Properties predicted by machine learning (not simulated directly).

NaLiInF5 [C2/c] / ML-r2SCAN shifted to the HSE06 gap / Abbe number V_d 85